Throughout this document, values are a machine-learned model's estimates of what the named functional would produce, not calculations or measurements. Some random noise has been added.

With the ML-estimated r²SCAN+rVV10 functional, the relaxed separation work (lower of the values for leaving the impurity on the film or on the substrate) for Au(111) on baryte-structured BaSO₄(100) with 6.1 atoms of H per square nanometre where the two meet (remark: this method failed a lab check: a work of adhesion's change between two substrates) works out to 0.3 J/m2.
Question: For Sc on a lattice site paired with Na on a lattice site in Si, what is the binding energy (energy released on pairing) for neutral pair from neutral constituents in ML-estimated HSE06? Answer: about 2.94 eV.
In the case of an interface between Ti₂AlN and Si(100) containing one Au atom in an interstitial position (remark: an idealized interface), the segregation energy (minimum dopant energy over interface sites minus its energy within the semiconductor) from ML-estimated r2SCAN is about -2.6 eV.
Going by ML-estimated HSE06, the pairing energy (neutral pair from neutral constituents, energy released on pairing) for a complex of a substitutional aluminum impurity at the silicon site and a vacant silicon site in zinc-blende SiGe (compositionally ordered alloy) should be about 0.7 eV.
Note that the ML-estimated r2SCAN segregation energy (energy change on moving the dopant from inside the semiconductor to its most stable interface site) for Be on a host lattice site at an interface site in the Y₅Ge₃ (Mn5Si3 type)/Si(100) stack (remark: an idealized interface) is -2.2 eV.
For the binding energy Eb for neutral pair from neutral constituents (energy cost of separating the pair) for the Si-Pd pair (Si(Al)–Pd(i)) in rhombohedral AlLaO3, the ML-estimated HSE06 value is 0.6 eV.
The entry for the Bi_Si substitutional defect located at the Si(100)/V₃Ge boundary (remark: an idealized interface) records the ML-estimated r2SCAN solute segregation energy (energy with the dopant at its preferred interface site less that with it in the semiconductor) as -1.6 eV.
Entry for a defect pair of a substitutional W atom and the S interstitial (W_Ge–S_i) in diamond-cubic Ge: ML-estimated HSE06 binding energy (positive if they attract) (between neutral defects) = 1.3 eV.
Result for a vacancy decorated with one As and two B on adjacent substitutional sites in diamond-cubic germanium (Fd-3m), ML-estimated HSE06 level, full dissociation energy (cost of separating the cluster into a vacancy and individual dopants, all neutral): 1.64 eV.
Entry for an extra vanadium atom between lattice sites at the interface that Si(100) forms with Hf (remark: an idealized interface): ML-estimated r2SCAN segregation energy (energy change on moving the dopant from inside the semiconductor to its most stable interface site) = about -1.68 eV.
For the Ag(111)-on-W-ended tungsten carbide-structured WC(0001) interface carrying an amount of B equivalent to 0.29 ML (remark: not checked against measurements), the work of adhesion (energy per area to part the interface into relaxed surfaces, leaving the impurity where the energy is lower) expected from ML-estimated r2SCAN is 2.73 J/m2.
Checked the ML-estimated r2SCAN interfacial segregation energy (energy at the preferred interface site, taking the semiconductor interior as zero) for the vanadium interstitial at the interface that Si(100) forms with Ga (remark: an idealized interface) and got -2.1 eV.
What does ML-estimated r2SCAN give for the relaxed adhesion energy (work per area to split the interface, minimized over which surface keeps the impurity) of Sb(0001)/MnP-structured NiSi(111) with an amount of H equivalent to 1.43 ML between film and substrate (remark: not checked against measurements)? 0.3 J/m2.
If you need the relaxed work of separation for W(110) on β-YF3-structured YF₃(001) with P at a coverage of 2/3 ML between them (remark: this method failed a lab check: a work of adhesion's change between two substrates), ML-estimated r²SCAN+rVV10 gives 0.5 J/m2.
For the work of separation (relaxed separated slabs minus the joined interface, per unit area, with the impurity on its preferred side) of the interface between Ag(111) and Fe2P-structured Pd₂Si(11-21) containing C at 0.80 monolayer coverage (remark: this method has passed no lab check, and failed one on pairs that react), ML-estimated r²SCAN+rVV10 yields about 1.2 J/m2.
We report the ML-estimated r2SCAN interface segregation energy (lowest-energy interface site minus semiconductor bulk site) for an extra Mo atom between lattice sites at the interface of Ti₂Pd (relaxed from COD 1522585) on Ge(111) (remark: an idealized interface) as -2.8 eV.
Our ML-estimated HSE06 estimate of the binding energy (positive if they attract) (between neutral defects) for interstitial Ag next to interstitial Fe in ceria (CeO2) (Fm-3m) is 0.9 eV.
